Properties predicted by machine learning for known or invented materials (not simulated directly).

formula & symmetry & functional & hydrostatic pressure coefficient of the energy gap [meV/GPa] \\
\hline
Cd$_{2}$CrCu$_{2}$NiO$_{12}$ & No. 149 & ML-DFT-r2SCAN & -13 \\
K6OF4 & R-3c & ML-r2SCAN+rVV10 & 103 \\
Ca$_{3}$InTe$_{4}$Tl & No. 164 & ML-DFT-r2SCAN & -80 \\
AgAu$_{3}$O$_{8}$Sc$_{4}$ & No. 194 & ML-DFT-r2SCAN & -1 \\
B$_{2}$Ca$_{2}$CuO$_{6}$ & No. 12 & ML-DFT-r2SCAN & 5 \\
Br$_{2}$Ca$_{2}$O$_{3}$Si & No. 221 & ML-DFT-r2SCAN & 72 \\
CsGeAsH4N2O4 & P-1 & ML-DFT-r2SCAN & 112 \\
CrI$_{12}$Mn$_{3}$O$_{3}$Sn$_{3}$ & No. 33 & ML-r2SCAN+U+rVV10 & -73 \\